Machine-learning estimates, not calculations

At the ML-r2SCAN+rVV10 level, R-3m NaErS2(0001) on Amm2 BaTiO3(100) shows a work of separation of 0.8 J/m².